formula & space group & case & theory & result \\
\hline
Al14P8Te9 & P21 & - & ML-r²SCAN+rVV10 & isotopically pure average lattice thermal conductivity at room temperature (r2SCAN, BTE) 7.2 W/(m K) \\
Ba2ScAlSe5 & Cmc21 & at 300 K & ML-r²SCAN+rVV10 & κ_L (isotopically pure) 2.03 W/(m K) \\
ordered Mg0.2Zn0.8Se & P3m1 & - & ML-r²SCAN+rVV10 & isotopically pure average lattice thermal conductivity at room temperature (r2SCAN, BTE) 12.8 W/(m K) \\
V2ZnMgBaO8 & P-1 & T/K = 300 & ML-r2SCAN meta-GGA & κ_L (isotopically pure) 1.59 W/(m K) \\
HfTcCa2O6 & C2/c & T/K = 300 & ML-r²SCAN+U & κ_L (isotopically pure) 5.0 W/(m K) \\
InZn2AsO6 & Pna21 & T/K = 300 & ML-r2SCAN meta-GGA & κ_L (isotopically pure) 3.4 W/(m K) \\
HfHgAg2S4 & I-4 & T/K = 300 & ML-r2SCAN meta-GGA & κ_L (isotopically pure) 0.33 W/(m K) \\
ordered KZnSb0.375As0.125P0.5 & P1 & - & ML-r²SCAN+rVV10 & isotopically pure average lattice thermal conductivity at room temperature (r2SCAN, BTE) 1.09 W/(m K) \\